ML estimates.

Within ML-r²SCAN+rVV10, TlLuSe2 (R-3m, No. 166) is found to have an effective hole mass along the crystallographic c axis of 0.172 m_0.
Hf3BrI4Cl3 (P3m1, No. 156) was studied in ML-r²SCAN+rVV10, where its effective hole mass along the crystallographic c axis equals 10.4 m_0.
K6MgO4 (P63mc, No. 186) was studied in ML-r2SCAN, where its effective hole mass along the crystallographic c axis equals 5.7 m_0.
Sr2MoOCl5 (I4mm, No. 107) was studied in ML-r²SCAN+U+rVV10, where its effective hole mass along the crystallographic c axis equals 5.2 m_0.
InSiP2 (R3m) was studied in ML-r2SCAN, where its effective hole mass along the crystallographic c axis equals 0.245 m_0.
BaSnTeSe (Pmn21) was studied in ML-r²SCAN+rVV10, where its effective hole mass along the crystallographic c axis equals 0.37 m_0.
TlNaCu2F8 (C2/m, No. 12) was studied in ML-r2SCAN, where its effective hole mass along the crystallographic c axis equals 10.0 m_0.
BaMgMoO5 (P-1) was studied in ML-r2SCAN, where its effective hole mass along the crystallographic c axis equals 3.0 m_0.
SiN (P63mc) was studied in ML-r2SCAN, where its effective hole mass along the crystallographic c axis equals 0.41 m_0.
Ba2Ti9FeAsO21 (P-1, No. 2) was studied in ML-r²SCAN+U, where its effective hole mass along the crystallographic c axis equals 14.1 m_0.
SnGeSe2 (Pmn21) was studied in ML-r²SCAN+rVV10, where its effective hole mass along the crystallographic c axis equals 0.53 m_0.
Within ML-r2SCAN, RbSbF4 (Pbam, No. 55) is found to have an effective hole mass along the crystallographic c axis of 4.9 m_0.
VInRuO6 (P-31c) was studied in ML-r2SCAN, where its effective hole mass along the crystallographic c axis equals 2.97 m_0.
Cs2LiCaF5 (Cmc21, No. 36) was studied in ML-r²SCAN+rVV10, where its effective hole mass along the crystallographic c axis equals 17.9 m_0.
NaBrF2 (P63/mmc, No. 194) was studied in ML-r2SCAN, where its effective hole mass along the crystallographic c axis equals 7.8 m_0.
Within ML-r2SCAN, Al3VO7 (Cmcm, No. 63) is found to have an effective hole mass along the crystallographic c axis of 1.92 m_0.
Li2CdZn2S4 (C2/m) was studied in ML-r2SCAN, where its effective hole mass along the crystallographic c axis equals 1.16 m_0.
TlSmSb2Se6 (P21, No. 4) was studied in ML-r²SCAN+rVV10, where its effective hole mass along the crystallographic c axis equals 0.85 m_0.
FeMoO4Br (P4/nmm, No. 129) was studied in ML-r²SCAN+U, where its effective hole mass along the crystallographic c axis equals 5.3 m_0.
Within ML-r²SCAN+rVV10, CsK5Mg6F18 (P4/mmm, No. 123) is found to have an effective hole mass along the crystallographic c axis of 7.2 m_0.
FeGeTe3 (P-3, No. 147) was studied in ML-r²SCAN+rVV10, where its effective hole mass along the crystallographic c axis equals 2.43 m_0.
Within ML-r²SCAN+rVV10, BaSrCa2Sb2O (I4mm, No. 107) is found to have an effective hole mass along the crystallographic c axis of 3.4 m_0.
BaBiTe2F (P4/mmm, No. 123) was studied in ML-r²SCAN+rVV10, where its effective hole mass along the crystallographic c axis equals 4.2 m_0.
Within ML-r²SCAN+rVV10, Cs2CuCl7 (P42/m, No. 84) is found to have an effective hole mass along the crystallographic c axis of 5.3 m_0.